Estimates, from a fitted model

Table. ML-estimated unit-cell parameter c [Å].
TbTlPt (P$\bar{6}$2m) = 3.79
Ca$_2$Cd$_3$SnAs$_4$ (P$\bar{3}$m1) = 9.2
Rh$_{6.4}$Co$_{1.6}$Si (I4/mmm) = 8.7
LuPtSi$_3$ (I4mm) = 12.2
SmMgPb (P$\bar{6}$2m) = 5.4
Na$_6$P$_4$Pb$_3$Se$_{16}$ (R3m) = 12.5
CrFePO (R$\bar{3}$m) = 11.2
Ba$_6$Lu$_2$Te$_3$O$_{18}$ (R$\bar{3}$m) = 19.9